Ti2PdPt in P4/mmm; ML-r²SCAN; imaginary part of the dielectric constant due to interband transitions at 0.75 eV: 41.2